Surrogate-model predictions

{"formula": "hexagonal AgCoO2(0001)/cubic K2SiF6(111)", "xc": "ML-estimated r²SCAN+rVV10", "ideal work of separation [J m-2]": 0.3}
{"formula": "η′-Cu6Sn5(100)/cubic SrTe(100)", "xc": "ML-estimated r²SCAN+rVV10", "remark": "this method failed a lab check: work of separation", "ideal work of separation [J m-2]": 0.7}
{"formula": "rhombohedral Zr3O(10-11)/CsCl-type YbIn(100)", "xc": "ML-estimated r²SCAN+rVV10", "ideal work of separation [J m-2]": 2.6}
{"formula": "P212121 Ag2GeO3(010) on P3221 SiO2(10-10)", "xc": "ML-estimated r²SCAN+rVV10", "ideal work of separation [J m-2]": 2.3}
{"formula": "hexagonal LaCu2(10-11)/AlB2-type YbSi2(10-11)", "xc": "ML-estimated r²SCAN+rVV10", "ideal work of separation [J m-2]": 2}
{"formula": "tetragonal TiGa3(112)/anti-ThCr2Si2-type Gd2BiO2(001)", "xc": "ML-estimated r²SCAN+rVV10", "ideal work of separation [J m-2]": 2.1}
{"formula": "P-31m CdAs2O6(10-11) on P-4m2 HgCdTe2(100) [zincblende (110)]", "xc": "ML-estimated r²SCAN+rVV10", "ideal work of separation [J m-2]": 0.5}
{"formula": "hexagonal Hf5Si3(0001)/cubic SnTe(111)", "xc": "ML-estimated r²SCAN+rVV10", "remark": "this method failed a lab check: work of separation", "ideal work of separation [J m-2]": 2.5}